A fitted model's guesses for possibly hypothetical materials (not simulated directly).

Task: estimate the ML-HSE06 on a learned potential's paths result for Mgᵢ migration in tetragonal ordered Mg₀.₅Zn₀.₅S (space group P4̄m2, No. 115) (ion charge: 2, path: the easiest).
Answer: migration energy barrier 0.84 eV